Neural-network predictions for known or invented materials (not first-principles results).

We ran ML-HSE06+SOC on a GaAs0.4375P0.5625/MgSe heterostructure, pseudomorphic on GaAs(001) (remark: this method failed a lab check) and found that its valence band offset of GaAs0.4375P0.5625 with respect to MgSe is 1.61 eV.
When an InP/InAs0.0625P0.9375 heterostructure, pseudomorphic on InP(110) is calculated with ML-HSE06+SOC (remark: this method failed a lab check), the valence band offset of InP with respect to InAs0.0625P0.9375 is -0.05 eV.
When In0.375Ga0.625As/In0.1875Al0.0625Ga0.75As on GaAs(001) is calculated with ML-HSE06+SOC (remark: this method failed a lab check), the valence band offset of In0.375Ga0.625As with respect to In0.1875Al0.0625Ga0.75As is 0.11 eV.
We ran ML-HSE06+SOC on a Si0.96875Ge0.03125/Ge heterostructure, pseudomorphic on GaAs(001) (remark: this method failed a lab check) and found that its valence band offset of Si0.96875Ge0.03125 with respect to Ge is -0.59 eV.
We ran ML-HSE06+SOC on an Al0.0625Ga0.9375As0.8125Sb0.1875/AlAs0.6875Sb0.3125 heterostructure, pseudomorphic on InAs0.75P0.25(001) (remark: this method failed a lab check) and found that its valence band offset of Al0.0625Ga0.9375As0.8125Sb0.1875 with respect to AlAs0.6875Sb0.3125 is 0.40 eV.
When an In0.125Al0.6875Ga0.1875As/Al0.4375Ga0.5625As0.5625P0.4375 heterostructure, pseudomorphic on Ge(110) is calculated with ML-HSE06+SOC (remark: this method failed a lab check), the valence band offset of In0.125Al0.6875Ga0.1875As with respect to Al0.4375Ga0.5625As0.5625P0.4375 is 0.08 eV.
When an InAs0.875Sb0.125/In0.5Ga0.5As0.3125Sb0.6875 heterostructure, pseudomorphic on AlP0.625Sb0.375(001) is calculated with ML-HSE06+SOC (remark: this method failed a lab check), the valence band offset of InAs0.875Sb0.125 with respect to In0.5Ga0.5As0.3125Sb0.6875 is -0.46 eV.
We ran ML-HSE06+SOC on an InP/In0.125Al0.875P0.125Sb0.875 heterostructure, pseudomorphic on GaSb(001) (remark: this method failed a lab check) and found that its valence band offset of InP with respect to In0.125Al0.875P0.125Sb0.875 is -0.44 eV.
We ran ML-HSE06+SOC on Cd0.75Mg0.25S/Al0.4375Ga0.5625As on GaAs(001) (remark: this method failed a lab check) and found that its valence band offset of Cd0.75Mg0.25S with respect to Al0.4375Ga0.5625As is -1.43 eV.
When an In0.4375Ga0.5625As0.625P0.375/In0.125Al0.75Ga0.125P0.8125Sb0.1875 heterostructure, pseudomorphic on AlAs0.4375P0.5625(001) is calculated with ML-HSE06+SOC (remark: this method failed a lab check), the valence band offset of In0.4375Ga0.5625As0.625P0.375 with respect to In0.125Al0.75Ga0.125P0.8125Sb0.1875 is 0.36 eV.
We ran ML-HSE06+SOC on an In0.25Ga0.75As/CdS heterostructure, pseudomorphic on In0.215Ga0.785As(001) (remark: this method failed a lab check) and found that its valence band offset of In0.25Ga0.75As with respect to CdS is 1.37 eV.
We ran ML-HSE06+SOC on ZnO/In0.125Al0.875N on ZnO(0001) (remark: this method failed a lab check) and found that its valence band offset of ZnO with respect to In0.125Al0.875N is 0.44 eV.